Approximate values from a learned model for materials that may not exist (not simulated directly)

Calculations on monoclinic UP2S6 (C2) with ML-HSE yield an index of refraction (n) of 2.32. With ML-r²SCAN, we obtain for orthorhombic SnGe2P30Au12 (Pbam) a total DOS at the Fermi energy of 0.118 per eV per atom. With ML-r²SCAN+rVV10, we obtain for orthorhombic Ba2NiUS5 (Cmc2_1) an ω_p,max of 0.89 eV. Calculations on cubic Sr4CaB3O6 (Im-3m) with ML-r²SCAN yield a Debye temperature θ_D of 470 K. With ML-r²SCAN, we obtain for tetragonal AgPN2 (I-42d) a DOS-weighted average phonon frequency ω_av of 473 cm-1. Calculations on trigonal Be7BO7N (P3m1) with ML-r²SCAN yield a vibrational Helmholtz free energy at 600 K of 76 meV atom⁻¹. With ML-r²SCAN, we obtain for monoclinic Mg2Co9BPd5Pt2 (Cm) an imaginary part of the interband dielectric function at 5 eV of 5.87. Calculations on tetragonal LaCuSi3 (I4mm) with ML-r²SCAN yield a cohesive energy of 4.78 eV/atom. With ML-r²SCAN, we obtain for hexagonal MnFe3Ge2 (P6_3/mmc) a smallest intraband plasma frequency of 3.89 eV. With ML-HSE, we obtain for TiCoTeO6 (P-31c) a predicted smallest direct band-gap energy E_g,dir of 3.49 eV. With ML-r²SCAN, we obtain for WRh14Ga (P-4m2) a smallest intraband plasma frequency of 4.03 eV. With ML-r²SCAN+rVV10 shifted to the HSE06 gap, we obtain for monoclinic K4Li4Pu4Te9Se3 (Cc) a photon energy hν at the 1 per micron onset of direct absorption of 0.99 eV.